To the reader: each result here is what a machine-learned model estimates the named functional would give, not a calculation or measurement. Some random noise has been added.

Estimated DFT-HSE06 trapping energy (energy released when the neutral cluster binds one more neutral interstitial) for the defect in diamond cubic Si made by adding one Zr atom in an interstitial position to a vacant site bordered by one Sb in substitutional positions: 3.0 eV.
Method: estimated DFT-r2SCAN; property: segregation energy (dopant energy at the best interface site minus that inside the semiconductor); structure: a substitutional Se atom placed at the Ca5Ge3-on-Si (110) interface (remark: an idealized interface); value: -2.6 eV.
For the stepwise interstitial binding energy of one F atom in an interstitial position attached to the Te4V cluster in diamond cubic Si (Fd-3m) (remark: all defects neutral), estimated DFT-HSE06 yields about 1.0 eV.
We consider the Ru-Cr pair (Ru<sub>i</sub>–Cr<sub>Si</sub>) in Si, for which the estimated DFT-HSE06 binding energy (positive if they attract) (between neutral defects) is 2.0 eV.
We consider a layer of Au (111) on a substrate of B-terminated W2B (001) with 9.7 Al atoms per square nanometre sandwiched between them (remark: this method has passed no lab check, and failed one on pairs that react), for which the estimated r²SCAN+rVV10 separation energy per unit area (after relaxation, impurity kept on the side that minimizes the energy) is about 3.2 J/m2.
The estimated DFT-HSE06 result for the cumulative binding energy of the vacancy-centred Sn2CV cluster in diamond-cubic Ge (#227) (remark: all defects neutral) is 1.5 eV.
Density functional theory with estimated DFT-HSE06 puts the binding energy (energy released on pairing) for neutral defects for an As–Cl defect pair (As_O–Cl_i) in monoclinic zirconium dioxide (P21/c, No. 14) at 2.8 eV.
The estimated DFT-HSE06 binding energy (positive if they attract) (between neutral defects) for hydrogen at a substitutional site next to lithium at a substitutional site in silicon-I is about 2.3 eV.
The short answer is that the estimated DFT-HSE06 binding energy (positive if they attract) (between neutral defects) for bismuth at the nitrogen position adjacent to germanium at the silicon position (Bi_N–Ge_Si) in sinoite (Si2N2O) is 1.7 eV.
The relaxed work of separation (cost per unit area of detaching the film, with the impurity on the more favourable face) obtained with estimated r²SCAN+rVV10 for a film of Cu (001) on MgB2 (10-11) with 7.4 atoms of N per square nanometre at the interface (remark: this method has passed no lab check, and failed one on pairs that react) is 1.74 J/m2.
When the interface between Ru (0001) and Y2SiO5 (-111) containing Cl at an areal density of 4.0 nm^-2 (remark: this method failed a lab check: a work of adhesion's change between two substrates) is treated with estimated r²SCAN+rVV10, the relaxed interfacial work of separation is 1.0 J/m2.
Next is a pair made of P incorporated on the In sublattice and P incorporated on the O sublattice in bixbyite indium sesquioxide (Ia-3), where estimated DFT-HSE06 puts the binding energy Eb (positive means attraction) for neutral defects at about 1.65 eV.
The estimated DFT-r2SCAN data give the dopant segregation energy (positive if the dopant prefers the semiconductor interior to every interface site) for the a-Lu0.8Ti0.2O1.6/Si (100) interface with interstitial Ni (remark: an idealized interface; a learned potential made the glass) as about -0.1 eV.
The estimated DFT-r2SCAN number for the work of adhesion (energy per area to part the interface into relaxed surfaces, leaving the impurity where the energy is lower) of an interface holding an amount of B equivalent to 0.33 ML between Sn (100) and MoN (0001) (remark: not checked against measurements) is 0.9 J/m2.
Estimated DFT-HSE06 pairing energy for neutral defects (positive means attraction) for the complex formed by a magnesium-for-silicon substitution and a manganese-for-silicon substitution in zinc blende Si0.5Ge0.5 (atomically ordered alloy): 0.8 eV.
The association energy for neutral pair from neutral constituents (energy cost of separating the pair) obtained with estimated DFT-HSE06 for Bi on N's site next to interstitial Al in beta-Si3N4 (P63/m) is -0.4 eV.
Entry for Sb on a host lattice site at the interface of ZrGe on SiGe (100) (remark: an idealized interface): estimated DFT-r2SCAN bulk-to-interface transfer energy (dopant energy at the best interface site minus that in the semiconductor) = -1.4 eV.
With exchange and correlation described by estimated DFT-r2SCAN, the interfacial segregation energy for C on the Ge sublattice at the boundary between Ge (100) and a film of AuZn (remark: an idealized interface) is about -0.1 eV.
